Estimated by a model fitted to DFT

Compound	Symmetry	Case	Theory	Remark	Result
theta-aluminum oxide	-	Nb–vacancy complex (Nb_Al–V_Al)	estimated HSE	shallow levels aren't counted	ε(2+/+) − Ev 0.23 eV
h-boron nitride	P6_3/mmc, no. 194	Nb–B complex (Nb_B–B_i)	ML-predicted HSE	shallow levels aren't counted	Ec − ε(0/-) 1.71 eV
2H-molybdenum disulphide	P6_3/mmc, no. 194	Be–Mg complex (Be_Mo–Mg_Mo)	estimated HSE	-	complex binding energy (positive if bound) for Fermi level in the middle of the gap 0.46 eV
monoclinic gallium(III) oxide	-	Cl–Co complex (Cl_O–Co_i)	ML-estimated HSE	-	complex binding energy (positive if bound) for (Cl_O-Co_i)^••• from Cl_O^• + Co_i^•• -0.96 eV
quartz (silicon dioxide)	P3_221, no. 154	Ca–Cu complex (Ca_Si–Cu_i)	surrogate HSE	shallow levels aren't counted	ε(0/-) − Ev 2.84 eV
monoclinic HfO2	P21/c	Te on O's site next to a vacancy of O	ML-predicted HSE	shallow levels aren't counted	Ec − ε(8+/6+) 5.24 eV
InGaZnO4 (IGZO)	P2/m, no. 10	P–Sn complex (P_In–Sn_In), long-range-ordered alloy	estimated HSE	-	complex binding energy (positive if bound) for Fermi level in the middle of the gap -0.48 eV
sinoite (disilicon dinitride oxide)	-	Hf–vacancy complex (Hf_Si–V_N)	surrogate HSE	shallow levels aren't counted	ε(2-/3-) − Ev 6.49 eV
cubic Sc2O3	Ia-3	Si on Sc's site next to interstitial C	ML-estimated HSE	shallow levels aren't counted	ε(-/3-) − Ev 5.37 eV
alpha-quartz germania	-	Nb–Sn complex (Nb_Ge–Sn_Ge)	ML-estimated HSE	shallow levels aren't counted	ε(+/0) − Ev 4.53 eV
zinc-blende Si0.5Ge0.5	-	Cu–O complex (Cu_i–O_i), long-range-ordered alloy	ML-HSE	-	complex binding energy (positive if bound) for neutral pair from neutral constituents 0.32 eV
Pt	Fm-3m	Zr migration by the vacancy mechanism, fcc, on Pt's site, paired with a vacancy of Pt	ML-r²SCAN	-	migration barrier 1.53 eV
SiC (silicon carbide)	P6_3mc, no. 186	interstitial vanadium diffusion, 4H, singly positive	ML-estimated HSE	-	migration barrier 3.15 eV
GaP (gallium(III) phosphide)	-	In–In complex (In_Ga–In_Ga)	ML-HSE	-	complex binding energy (positive if bound) for neutral pair from neutral constituents 0 eV
ordered Hf0.5Zr0.5O2	Pc, no. 7	B–F complex (B_Zr–F_O), long-range-ordered alloy	ML-predicted HSE	-	complex binding energy (positive if bound) for (B_Zr-F_O)^• from B_Zr^× + F_O^• 0.56 eV
zinc-blende ZnSe	F-43m	Ca on Zn's site next to Lu on Zn's site	surrogate HSE	-	complex binding energy (positive if bound) for Fermi level in the middle of the gap 0.02 eV
ZnO (zinc(II) oxide)	-	P–H complex (P_Zn–H_i)	ML-HSE	shallow levels aren't counted	ε(2+/0) − Ev 2.48 eV
monoclinic ZrO2	P21/c	As on O's site next to N on O's site	ML-predicted HSE	-	complex binding energy (positive if bound) for (As_O-N_O)′′ from As_O′ + N_O′ -0.08 eV
ZnTe	F-43m	As migration by the interstitial mechanism, zinc-blende, charge -1	ML-HSE	-	migration barrier 0.63 eV
AlN (aluminum nitride)	-	Fe–Y complex (Fe_Al–Y_Al)	ML-HSE	shallow levels aren't counted	ε(+/0) − Ev 0.55 eV
2H-tungsten diselenide	-	N–Zr complex (N_Se–Zr_W)	estimated HSE	-	complex binding energy (positive if bound) for Fermi level in the middle of the gap -0.04 eV
Si (silicon)	-	Mg–Cl complex (Mg_Si–Cl_i)	ML-HSE	-	complex binding energy (positive if bound) for (Mg_Si-Cl_i)^× from Mg_Si′ + Cl_i^• 1.58 eV
rutile (titania)	-	In–Ti complex (In_Ti–Ti_i)	estimated HSE	shallow levels aren't counted	ε(2+/+) − Ev 2.97 eV
GaN (gallium(III) nitride)	-	Na–Sn complex (Na_Ga–Sn_Ga)	surrogate HSE	shallow levels aren't counted	ε(+/0) − Ev 0.26 eV